Neural-network predictions for real and hypothetical materials.

ML-HSE06 with spin–orbit coupling gives the Zn0.0625Cd0.9375Te–Cd0.3125Mg0.6875Te heterointerface on CdTe(001) (remark: this method failed a lab check) an electron barrier from the first layer into the second of 0.62 eV.
ML-r2SCAN+rVV10 predicts that Au(111)/NiGe(111) (remark: this method failed a lab check) has a work of separation of 2.13 J/m².
ML-r2SCAN+U+rVV10 gives HfCl3 (hafnium chloride) (#12) a mean electron effective mass of 3.3 electron masses.
ML-r2SCAN+rVV10 gives the (0001) surface plane of C8H24F6N2Tc (#148) a surface energy of 0.12 J/m².